These calculated values have been blurred a little, so none is exact

approximate HSE06 predicts that Al incorporated on the Hf sublattice neighboring N incorporated on the O sublattice in monoclinic HfO$_2$ (P2$_1$/c, no. 14) has an E$_b$ for Al$_{Hf}^{-}$ + N$_{O}^{-}$ → (Al$_{Hf}$–N$_{O}$)$^{2-}$ (positive means attraction) of -0.01 eV.